{"formula": "Pn-3m Cu2O(110) on Pnma LaYO3(100)", "xc": "ML-r2SCAN+rVV10", "remark": "this method failed a lab check", "ideal work of separation [J/m²]": 1.70}
{"formula": "film of CrB-type nickel monoboride (010) on NaCl-type neodymium monosulfide (100)", "xc": "ML-r2SCAN+rVV10", "remark": "this method failed a lab check", "ideal work of separation [J/m²]": 1.83}
{"formula": "Pnma TiSi(001) on R-3m CuAlO2(01-12)", "xc": "ML-r2SCAN+rVV10", "remark": "this method failed a lab check", "ideal work of separation [J/m²]": 1.32}
{"formula": "P4/nmm ZrSiSe(001) on P42/mnm MnO2(100)", "xc": "ML-r2SCAN+rVV10", "remark": "this method failed a lab check", "ideal work of separation [J/m²]": 0.52}
{"formula": "film of monoclinic molybdenum dioxide (10-1) on hexagonal cadmium sulfide (11-20)", "xc": "ML-r2SCAN+rVV10", "remark": "this method failed a lab check", "ideal work of separation [J/m²]": 0.55}
{"formula": "film of orthorhombic potassium triselenide (010) on fcc copper(100), fit 2", "xc": "ML-r2SCAN+rVV10", "remark": "this method failed a lab check", "ideal work of separation [J/m²]": 1.30}
{"formula": "film of fluorite-type nickel disilicide (111) on cubic copper(I) iodide (111)A, fit 2", "xc": "ML-r2SCAN+rVV10", "remark": "this method failed a lab check", "ideal work of separation [J/m²]": 0.74}
{"formula": "film of cubic yttrium dihydride (111) on trigonal calcium magnesium nitride (0001), fit 2", "xc": "ML-r2SCAN+rVV10", "remark": "this method failed a lab check", "ideal work of separation [J/m²]": 0.69}
{"formula": "film of cubic cobalt chromite (100) on tetragonal manganese aluminum (001)", "xc": "ML-r2SCAN+rVV10", "remark": "this method failed a lab check", "ideal work of separation [J/m²]": 3.23}
{"formula": "film of cubic hafnium carbide (100) on anti-Ruddlesden–Popper Ca4Bi2O(001)", "xc": "ML-r2SCAN+rVV10", "remark": "this method failed a lab check", "ideal work of separation [J/m²]": 0.87}
{"formula": "film of cubic silicon(110) on tetragonal lanthanum oxytelluride (101)", "xc": "ML-r2SCAN+rVV10", "remark": "this method failed a lab check", "ideal work of separation [J/m²]": 0.60}
{"formula": "P4/mcc NbTe4(100) on P63mc GaN(0001)B, fit 4", "xc": "ML-r2SCAN+rVV10", "remark": "this method failed a lab check", "ideal work of separation [J/m²]": 1.01}
{"formula": "film of cubic cesium hydride (100) on cubic ZrMo2(111)", "xc": "ML-r2SCAN+rVV10", "remark": "this method failed a lab check", "ideal work of separation [J/m²]": 1.62}
{"formula": "Fm-3m CsF(110) on I-42d CuScS2(103), fit 4", "xc": "ML-r2SCAN+rVV10", "remark": "this method failed a lab check", "ideal work of separation [J/m²]": 0.74}
{"formula": "film of CsCl-type thorium monotelluride (110) on trigonal calcium magnesium nitride (10-11)", "xc": "ML-r2SCAN+rVV10", "remark": "this method failed a lab check", "ideal work of separation [J/m²]": 1.02}
{"formula": "Pnma GeSe(100) on Fm-3m CeO2(111)", "xc": "ML-r2SCAN+rVV10", "remark": "this method failed a lab check", "ideal work of separation [J/m²]": 0.56}
{"formula": "film of NaCl-type ThGe(100) on β-TeO3(11-20)", "xc": "ML-r2SCAN+rVV10", "remark": "this method failed a lab check", "ideal work of separation [J/m²]": 4.63}
{"formula": "film of rhombohedral HgIn(01-12) on cubic barium telluride (100)", "xc": "ML-r2SCAN+rVV10", "remark": "this method failed a lab check", "ideal work of separation [J/m²]": 0.54}
{"formula": "film of α-W(110) on orthorhombic lead zirconate (100)", "xc": "ML-r2SCAN+rVV10", "remark": "this method failed a lab check", "ideal work of separation [J/m²]": 1.34}
{"formula": "P-3m1 Co2AlSi2(11-20) on Pnma GdAlO3(001)", "xc": "ML-r2SCAN+rVV10", "remark": "this method failed a lab check", "ideal work of separation [J/m²]": 1.72}
{"formula": "Pna21 ZnGeN2(010) on Cmcm AgCuS(010)", "xc": "ML-r2SCAN+rVV10", "remark": "this method failed a lab check", "ideal work of separation [J/m²]": 1.13}
{"formula": "Pn-3m Cu2O(111) on Pm-3m ThTe(110)", "xc": "ML-r2SCAN+rVV10", "remark": "this method failed a lab check", "ideal work of separation [J/m²]": 2.73}
{"formula": "film of rhombohedral lithium cobalt oxide (10-14) on hexagonal Zr5Si3(10-10), fit 2", "xc": "ML-r2SCAN+rVV10", "remark": "this method failed a lab check", "ideal work of separation [J/m²]": 3.35}
{"formula": "P63/mmc Zr2InN(0001) on R-3m CuRhO2(01-12)", "xc": "ML-r2SCAN+rVV10", "remark": "this method failed a lab check", "ideal work of separation [J/m²]": 4.63}